Machine-learning estimates, not calculations

ML-estimated HSE06 gives O-site S paired with vanadium at an interstitial site in monoclinic HfO₂ (space group P2₁/c) a binding energy (positive if bound) for Fermi energy at the conduction band edge of 0.59 eV.

ML-HSE06 gives Sc on Ga's site next to interstitial Ni in wurtzite GaN (space group P63mc) a binding energy (positive if bound) for (Sc_{Ga}–Niᵢ) (q = +2) from Sc_{Ga} (q = 0) + Niᵢ (q = +2) of 0.25 eV.